Compound	Space group	System	Functional	Remark	Result
NiAl (110) on olivine-type BeAl2O4 (100)	-	-	ML-r²SCAN+rVV10	this method failed a lab check	W_sep 1.55 J m-2
HfFe2	I4/mmm	(001) surface	ML-DFT (r2SCAN)	-	WF 3.83 eV
LiMgO	P4/mmm	-	ML-DFT (r2SCAN)	-	predicted energy gap 0.00 eV
Sr5SnSe6	C2/m	-	ML-hybrid DFT (HSE06)	-	predicted energy gap 2.80 eV
ZnAl10O16	Cm	-	ML-DFT (r2SCAN)	-	bulk elastic modulus 216 GPa
ordered W0.75Mo0.25C	P63/mmc	migration of the carbon interstitial, path: the easiest	ML-r²SCAN on a learned potential's paths	-	barrier height for migration 1.26 eV
Cu2GeO4	Pnma	oxygen vacancy defect, under the most favorable growth conditions for the defect	ML-r²SCAN with HSE06 band edges	further charges may be stable	formation energy (E_F = E_g/2) 1.14 eV
K2Mg(H2P2O7)2·2H2O	P-1	(100) facet, from the bulk band edges	ML-hybrid DFT (HSE06)	-	VBM depth below vacuum 8.40 eV
KErSiO4	Pnma	-	ML-hybrid DFT (HSE06)	4f levels left out	predicted energy gap 6.22 eV
film of MgTi on a-ZrO2	-	-	ML-DFT (r2SCAN)	a learned potential made the glass	unrelaxed work of separation 2.71 J m-2
HfGe/3C-SiC (110) contact	-	-	ML-DFT (r2SCAN)	-	γ_int 2.12 J m-2
Ga3Ti4C7	P3m1	(01-13) facet	ML-DFT (r2SCAN)	-	surface formation energy 1.41 J m-2
amorphous SiO2/HfO2 with a mixed-oxide dipole layer (75% Na, 25% In)	-	-	ML-DFT (r2SCAN)	a learned potential made the glass; this method failed a lab check; the HfO2 is largely crystalline	threshold-voltage change (ΔV_TH) -1.331 V
barium tetrafluorostannate	P4/nmm	antimony incorporated on the tin sublattice, under the most favorable growth conditions for the defect	ML-r²SCAN+rVV10 with HSE06 band edges	further charges may be stable	formation energy (E_F = E_g/2) 0.51 eV
junction between Si0.65625Ge0.34375 and Si0.96875Sn0.03125 on Sn(001)	-	-	ML-HSE06+SOC	this method failed a lab check	conduction band step from Si0.65625Ge0.34375 to Si0.96875Sn0.03125 -0.14 eV
amorphous SiO2/HfO2 with a mixed-oxide dipole layer (75% Ag, 25% Sm)	-	-	ML-DFT (r2SCAN)	a learned potential made the glass; this method failed a lab check; the HfO2 is largely crystalline	threshold-voltage change (ΔV_TH) -0.882 V